Predictions of a model fitted to DFT for materials that may not exist (not first-principles results):

Calculations on the (11-2) facet of GaGeO6Sc2 in P21/c with ML-r²SCAN yield a VBM depth below vacuum of 5.59 eV.
Calculations on the (10-14) facet of NdS6Sb3 in R-3m with ML-r2SCAN+rVV10 (remark: 4f levels left out) yield a VBM depth below vacuum of 5.28 eV.
Calculations on the (11-23) facet of In3ScSe6 in P-31m with ML-r²SCAN yield a VBM depth below vacuum of 6.07 eV.
Calculations on the (010) surface of Al3AsSe3 in Cm with ML-r2SCAN+rVV10 yield a VBM depth below vacuum of 5.77 eV.
Calculations on the (11-1) surface of Ba6Te3Se2S in C2/m with ML-r2SCAN+rVV10 yield a VBM depth below vacuum of 4.49 eV.
Calculations on the (30-2) facet of As6HgSi3Zn2 in C2 with ML-r²SCAN yield a VBM depth below vacuum of 5.29 eV.
Calculations on the (010) surface of CaTi2SnO6 in Pmn21 with ML-r²SCAN yield a VBM depth below vacuum of 5.62 eV.
Calculations on the (001) facet of Cl6Ga2Hg3O2Se2 in P-1 with ML-r²SCAN yield a VBM depth below vacuum of 7.04 eV.